Surrogate-model predictions (not calculations):

## MnAl₂ (Cmmm)
ML-r2SCAN results
bulk resistivity at room temperature: 28.0 micro-ohm cm

## Ta₂Te (P4/nmm)
ML-PBEsol + spin-orbit coupling results
bulk resistivity at room temperature: 176 micro-ohm cm

## Y9Cu10Sn3As8 (P-3m1)
ML-r2SCAN results
bulk resistivity at room temperature: 29.5 micro-ohm cm

## TbMgIn (P6̄2m)
ML-r2SCAN results
bulk resistivity at room temperature: 37.3 micro-ohm cm

## Be₃Si₂ (P3̄)
ML-r2SCAN results
bulk resistivity at room temperature: 16.1 micro-ohm cm

## ScPd₄C₄ (I4/m)
ML-r2SCAN results
bulk resistivity at room temperature: 47 micro-ohm cm

## MoCoSi (Pnma)
ML-PBEsol results
bulk resistivity at room temperature: 86 micro-ohm cm

## SrMn2Ge2N (P4/mmm)
ML-r2SCAN results
bulk resistivity at room temperature: 54 micro-ohm cm

## LaRu₂Ge₂ (I4/mmm)
ML-r2SCAN results
bulk resistivity at room temperature: 19.2 micro-ohm cm

## Ti₉Co₁₄Ge₁₄ (P321)
ML-r2SCAN results
bulk resistivity at room temperature: 161 micro-ohm cm

## BaMgAs₂ (Imm2)
ML-r2SCAN results
bulk resistivity at room temperature: 73 micro-ohm cm

## SnRhSi (I4₁md)
ML-r2SCAN results
bulk resistivity at room temperature: 45.9 micro-ohm cm

## NdIrSi₂ (P2₁/m)
ML-r2SCAN results
bulk resistivity at room temperature: 29.0 micro-ohm cm

## Ba5Y2Al3Ge5 (P63/mmc)
ML-r2SCAN results
bulk resistivity at room temperature: 140 micro-ohm cm

## SrAu₂Al₂ (I4/mmm)
ML-r2SCAN results
bulk resistivity at room temperature: 17.6 micro-ohm cm

## AuZn₂ (Fm3̄m)
ML-PBEsol + spin-orbit coupling results
bulk resistivity at room temperature: 8.4 micro-ohm cm